amorphous Ge39Sn16Se45 by ML-DFT-r2SCAN (remark: a learned potential made the glass) => static relative permittivity 28.7
Ca2ScMg8 (space group C2/m) by ML-DFT-r2SCAN => estimated energy gap 0.00 eV
Zr3Fe2Ni2Sn3 (space group I-4m2) by ML-DFT-r2SCAN => B0 128 GPa
La4Sc2O9 (space group P21/c), Zr on Sc's site by ML-DFT-HSE06 (remark: further charges may be stable) => (+1/0) defect level above the top of the valence band 4.87 eV
RaSnO3 (001) (space group P2_1/c), from the bulk band edges by ML-DFT-r2SCAN => IP 5.37 eV
NaScVCl6 (space group Cmmm) by ML-r2SCAN+U+rVV10 (remark: without LO-TO splitting) => ω_max(Γ) 337 cm⁻¹
La2AuGa3 (space group Pmm2) by ML-DFT-r2SCAN => heat of formation -0.82 eV atom⁻¹
Sr4Au (space group I4/m) by ML-DFT-r2SCAN => estimated energy gap 0.00 eV
Cs5Li2Te2As3 (space group Cmcm) by ML-r2SCAN+rVV10 => electron band mass 0.77 m_e
tungsten (space group Im-3m), copper dissolved at low concentration by ML-DFT-r2SCAN => enthalpy of dissolution of the solute from its elemental form 1.63 eV
Sr2CaY2Sb4 (space group P1) by ML-r2SCAN+rVV10 => effective mass (holes) 0.33 m_e
Ni2In on 3C-SiC(001) by ML-r2SCAN with HSE06 band edges (remark: this method failed a lab check) => n-type Schottky barrier 0.70 eV
HfTiO4 (space group P2/c), Si on Hf's site by ML-r2SCAN with HSE06 band edges (remark: further charges may be stable) => (+1/0) defect level above the top of the valence band 0.91 eV
CsGd2Sc3TeO7 (space group P-4) by ML-DFT-HSE06 => estimated energy gap 2.54 eV
platinum monobismuthide/AlGaSb2(110) interface by ML-DFT-r2SCAN => specific interfacial energy 0.16 J/m2
niobium iron antimonide (110) on top of Cu2CdSiTe4(001) by ML-r2SCAN+rVV10 with HSE06 band edges => band offset VBM(NbFeSb) − VBM(Cu2CdSiTe4) 0.05 eV